The ML-estimated unit-cell parameter c of YAgYb (space group P6<sub>3</sub>/mmc) (room temperature) is 7.44 ångströms.